| formula | space group | case | method | remark | result |
|---|---|---|---|---|---|
| strontium gallium nitride (Sr6GaN5) | P6_3/mcm, no. 193 | Rh incorporated on the Ga sublattice, optimal growth conditions for forming the defect | ML-r2SCAN with HSE06 band edges | further charges may be stable | formation energy with Fermi level in mid gap 0.78 eV |
| lithium magnesium gallium telluride (Li7MgGa8Te16) | I-4, no. 82 | (101) slab | ML-r2SCAN | - | surface energy 0.31 J/m2 |
| Sr2Sn2Se3S3 | Pnma, no. 62 | - | ML-r2SCAN and r2SCAN+rVV10 | - | static dielectric constant 15.5 |
| TlCuZn2As2S6 | I222, no. 23 | - | ML-r2SCAN | - | static dielectric constant 16.4 |
| amorphous Fe72Na10Sc10Cr8 | - | - | ML-r2SCAN | a learned potential made the glass | formation energy 0.23 eV/atom |
| Bi4O4Se3 | Amm2, no. 38 | N incorporated on the O sublattice | an ML model of the study of a defect (r2SCAN, against HSE06's band edges) | further charges may be stable | defect's formation energy in mid-gap, under the growth that favours it 2.36 eV |
| intermetallic Mg2Au2Co(201) slab | P4_2/mnm, no. 136 | - | ML-r2SCAN | - | work function 4.07 eV |
| Ca2La2CoFeO8 | Amm2, no. 38 | - | ML-HSE06 | - | formation energy -2.70 eV/atom |
| W3MoTe2Se2S4 | P3m1, no. 156 | - | ML-r2SCAN+rVV10 | - | estimated band gap 0.00 eV |
| YAs on GaN(0001) | - | - | ML-r2SCAN with HSE06 band edges | this method failed a lab check | electron barrier 0.85 eV |
| YMnPd6 | P4/mmm | - | ML-r2SCAN | - | shear modulus 48.8 GPa |
| cadmium gallium oxide (Cd2Ga2O5) | Pbca, no. 61 | (100) slab | ML-r2SCAN | - | ionization energy 6.21 eV |
| intermetallic Co5Zn | C2/m, no. 12 | - | ML-r2SCAN | - | phonon-limited resistivity at 300 K 6.1 μΩ cm |
| gallium thorium oxide (Ga2Th7O6) | C2/m, no. 12 | (20-1) slab | an ML model of the study of adsorption in HSE06 (starting from r2SCAN's structures) | - | adsorption energy of S by HSE06 -3.00 eV |
| tin hafnium oxide (Sn3HfO8) | Immm, no. 71 | (100) slab, from the bulk band edges | ML-HSE06 | - | ionization energy 8.95 eV |
| FeAl2(PO4)3 | P1 | (110) surface | ML-r2SCAN+U | - | surface energy 0.82 J/m2 |